Machine-learning estimates, not calculations

tetragonal PdSe(100) with a hexagonal CaAgP(0001) overlayer by estimated r²SCAN+rVV10 => ideal work of separation (W_sep) 1.6 J/m^2
rhombohedral Ba3Nb2O8(01-15) with a tetragonal Cu2CdGeTe4(103) overlayer by estimated r²SCAN+rVV10 => ideal work of separation (W_sep) 0.61 J/m^2